# Neural-network predictions for real and hypothetical materials

Within ML-DFT-r2SCAN, a neutral Zr monovacancy (V_{Zr}) in intermetallic Zr3Ti2 in C2/m (Zr-rich limit) is found to have a ΔE_f of 2.31 eV. The (0001) face of niobium nickel germanide Nb2Ni3Ge in P63/mmc was studied in ML-DFT-r2SCAN, where its E_surf equals 2.23 J/m². Fr2TaOCl5 in I4mm was studied in ML-r2SCAN+rVV10, where its m_e* equals 2.18 mₑ. Within ML-DFT-r2SCAN, Ga3Fe5Ni16Te6S8 in R3m is found to have a bare plasma frequency ω_pl of 1.45 eV.